Machine-learning estimates, not calculations

Task: estimate the ML-predicted HSE06 result for the Ga_B-Va_N associate in c-BN.
Answer: binding energy Eb ((Ga_B-Va_N)^-2 formed from Ga_B^-1 + Va_N^-1, energy released on pairing) 4.05 eV

Q: What does ML-predicted HSE06 give for the Te_Sb-K_i associate in zinc-blende GaSb in F-43m?
A: The binding energy Eb (Fermi energy at mid-gap, energy released on pairing) is -0.22 eV.

Task: estimate the ML-estimated HSE06 result for the Cu_Hf-Zr_Hf associate in monoclinic HfO2 in P2_1/c.
Answer: binding energy Eb ((Cu_Hf-Zr_Hf)^-2 formed from Cu_Hf^-2 + Zr_Hf^0, energy released on pairing) 0.1 eV

Task: estimate the surrogate HSE06 result for the Al_Si-As_O associate in ZrSiO4 in I4_1/amd.
Answer: binding energy Eb (neutral pair from neutral constituents, energy released on pairing) 2.73 eV

Q: What does estimated HSE06 give for the P_Zr-Co_i associate in HfZrO4 in Pc (compositionally ordered alloy)?
A: The binding energy Eb ((P_Zr-Co_i)^+3 formed from P_Zr^+1 + Co_i^+2, energy released on pairing) is 0.56 eV.

Task: estimate the ML-predicted HSE06 result for the Y_La-Cl_i associate in A-La2O3.
Answer: binding energy Eb (Fermi energy at mid-gap, energy released on pairing) 0.31 eV

Task: estimate the ML-predicted HSE06 result for the P_Si-H_i associate in diamond cubic Si.
Answer: binding energy Eb ((P_Si-H_i)^+2 formed from P_Si^+1 + H_i^+1, energy released on pairing) -0.48 eV

Q: What does ML-HSE06 give for the Si_In-Ta_Ga associate in InGaZnO4 in P2/m (compositionally ordered alloy)?
A: The binding energy Eb ((Si_In-Ta_Ga)^+3 formed from Si_In^+1 + Ta_Ga^+2, energy released on pairing) is -0.26 eV.

Task: estimate the ML-estimated HSE06 result for the Lu_Al-Va_Al associate in rhombohedral LaAlO3.
Answer: binding energy Eb ((Lu_Al-Va_Al)^+1 formed from Lu_Al^0 + Va_Al^+1, energy released on pairing) 0.5 eV

Task: estimate the ML-HSE06 result for the Hf_Ga-O_P associate in zinc-blende GaP in F-43m.
Answer: binding energy Eb ((Hf_Ga-O_P)^-1 formed from Hf_Ga^+1 + O_P^-1 + e⁻, energy released on pairing) 1.28 eV

Q: What does estimated HSE06 give for the Al_Mg-Ni_i associate in B1 MgO?
A: The binding energy Eb ((Al_Mg-Ni_i)^+3 formed from Al_Mg^+1 + Ni_i^+2, energy released on pairing) is -0.72 eV.

Q: What does surrogate HSE06 give for the Li_W-Sn_W associate in 2H-WS2 in P6_3/mmc?
A: The binding energy Eb ((Li_W-Sn_W)^0 formed from Li_W^0 + Sn_W^0, energy released on pairing) is 0.83 eV.